Estimates for ideal, clean interfaces

Pm-3m TmTl(100) on Fm-3m Au(111) | ML-estimated r2SCAN+rVV10 | ideal work of separation 3.25 J m-2
I4/mmm WSi2(001) on Cmce Ba2PdF6(100) | ML-estimated r2SCAN+rVV10 (remark: this method failed a lab check: work of separation) | ideal work of separation 1.78 J m-2
Cu2O(111)/Pb(111) interface | ML-estimated r2SCAN+rVV10 (remark: this method failed a lab check: a work of adhesion's change between two substrates) | ideal work of separation 1.2 J m-2
Ti-terminated TiB2(0001)/Zn(0001) interface | ML-estimated r2SCAN+rVV10 (remark: this method has passed no lab check, and failed one on pairs that react) | ideal work of separation 3.54 J m-2
TiH2(101)/Ba2ZrO4(001) interface | ML-estimated r2SCAN+rVV10 (remark: this method failed a lab check: work of separation) | ideal work of separation 0.71 J m-2
Sc(0001) on V-ended SrVO3(001) (cubic perovskite structure) | ML-estimated r2SCAN+rVV10 (remark: this method has passed no lab check, and failed one on pairs that react) | ideal work of separation 3.62 J m-2
La(001) on TaN-ended TaN(11−21) (ε-TaN structure) | ML-estimated r2SCAN+rVV10 (remark: this method has passed no lab check, and failed one on pairs that react) | ideal work of separation 2.91 J m-2
CoGa(110)/Cs(110) interface | ML-estimated r2SCAN+rVV10 | ideal work of separation 0.93 J m-2
Fm-3m YH2(110) on P4/mbm Hf3Si2(100) | ML-estimated r2SCAN+rVV10 | ideal work of separation 2.26 J m-2
Ti2N(101)/Cu(111) interface | ML-estimated r2SCAN+rVV10 (remark: this method has passed no lab check, and failed one on pairs that react) | ideal work of separation 2.8 J m-2
TmMg(100)/Pb2OClF(010) interface | ML-estimated r2SCAN+rVV10 (remark: this method failed a lab check: work of separation) | ideal work of separation 1.75 J m-2
SrHg(100)/La4Ti3O12(10-14) interface | ML-estimated r2SCAN+rVV10 (remark: this method failed a lab check: work of separation) | ideal work of separation 1.02 J m-2
NdPdBi(110)/BaHI(001) interface | ML-estimated r2SCAN+rVV10 | ideal work of separation 0.5 J m-2
Cu2GeTe3(010)/Rb2O(110) interface | ML-estimated r2SCAN+rVV10 (remark: this method failed a lab check: work of separation) | ideal work of separation 1.02 J m-2
Fm-3m HoTe(100) on I41/a SrZnF4(001) | ML-estimated r2SCAN+rVV10 (remark: this method failed a lab check: work of separation) | ideal work of separation 1.05 J m-2
Mo(100)/Bi3Se4(0001) interface | ML-estimated r2SCAN+rVV10 | ideal work of separation 3.08 J m-2
HfW2(100)/B6O(01-12) interface | ML-estimated r2SCAN+rVV10 (remark: this method failed a lab check: work of separation) | ideal work of separation 4.85 J m-2
Pd3S(001)/Ti3Al(20-21) interface | ML-estimated r2SCAN+rVV10 | ideal work of separation 3.84 J m-2
Ru2Si(010)/FeCo(110) interface | ML-estimated r2SCAN+rVV10 | ideal work of separation 4.62 J m-2
ZrIr3(110)/TiGa3(001) interface | ML-estimated r2SCAN+rVV10 | ideal work of separation 4.97 J m-2
Pm-3m SrHg(111) on P4/nmm PrOI(001) | ML-estimated r2SCAN+rVV10 (remark: this method failed a lab check: work of separation) | ideal work of separation 0.34 J m-2
BaAg2(011)/WC(11-20) interface | ML-estimated r2SCAN+rVV10 | ideal work of separation 1.82 J m-2
Nb2Se(100)/Ti2O(01-11) interface | ML-estimated r2SCAN+rVV10 | ideal work of separation 2.41 J m-2
α-silicon nitride-structured Si3N4(10−10)/La(111) interface | ML-estimated r2SCAN+rVV10 (remark: this method failed its lab check) | ideal work of separation 3.4 J m-2